Rough figures, taken from calculations and perturbed at random.

For a-Ti0.33(Si,Ge)0.67/Si0.5Ge0.5 contact sample 4 with Ga incorporated on Ge site 4 (layer 2, neighbouring atoms: 1 Ti, 3 Ge, 1 Si), the segregation energy relative to the bulk expected from approximate HSE06+SOC is about -0.99 eV.
For β-Al1.25Ga0.75O3/β-Al0.25Ga1.75O3 on β-Al0.5Ga1.5O3(−201) (remark: this method failed a lab check: barrier for holes), the approximate dielectric-dependent hybrid+SOC VBO (first layer relative to the second layer) is -0.35 eV.
Result for interstitial H next to interstitial H in Si2N2O (Cmc21), approximate HSE level, (2+/0) defect level above the top of the valence band: about 1.93 eV.
Approximate r²SCAN puts the E_seg (relative to bulk Si0.5Ge0.5) for Si0.5Ge0.5 on Ge(001) with a substitutional Mg impurity (Ge or Si site) at the interface (impurity sheet density 0.78×10¹⁴ cm⁻²) (remark: the alloy is an ordered stand-in) at about -0.41 eV.
According to approximate r²SCAN, the upper bound on the 3D migration barrier for Sb migration by the interstitial mechanism in GaN (P63mc, wurtzite, charge -1) (remark: In r2SCAN a form with the displaced host atom further from the guest, or the host further rearranged, lies up to 0.3 eV below the lowest compact form) equals 2.3 eV.
Here the work of separation for I4/mmm Mn3Ga(001) on P-4m2 InGaP2(100) [zincblende (110)] (remark: this method failed a lab check: work of separation) is given by approximate r2SCAN+rVV10 as about 2.59 J/m2.
At the approximate r²SCAN level, the energy change on moving the impurity from the main interface site to the Ga site in the second atomic layer of In0.5Ga0.5As for Si in place of Al, Ga or In at the interface of In0.5Al0.5As on In0.5Ga0.5As(001) (1.44×10¹⁴ per cm²) is about 0.22 eV.
For Fm-3m TiC(100) on Fm-3m CaF2(110) (remark: this method failed a lab check: work of separation), the work of separation expected from approximate r2SCAN+rVV10 is 0.7 J/m2.
We report the approximate r²SCAN ΔE_seg (deepest site) for Cu-doped Ru at 700 K as about -0.76 eV.
In this work, the metastable (0/-) defect level below the bottom of the conduction band for an Al–H defect pair (Al_Si–H_i) in disilicon dinitride oxide (Cmc2_1) at the approximate HSE level is 1.1 eV.
